ML-r²SCAN gives Ga6AgIn5 (space group Cm, No. 8) a B0 of 51.1 GPa.
ML-r²SCAN gives RbNbSeCl4 (space group C2, No. 5) a B0 of 10.5 GPa.